- HgAg12Cd2Ca3Sr4 (space group Cmcm): ML-DFT-r2SCAN formation energy per atom -0.28 eV/atom
- α-W, single cobalt impurity atom: ML-DFT-r2SCAN ΔH_sol (elemental solute reference) 1.19 eV